ML-estimated electron work function [Cu<sub>0.5</sub>Na<sub>0.5</sub>BiSb<sub>2</sub>Se<sub>6</sub> [P-31c, trigonal]] = 5.18 electron-volts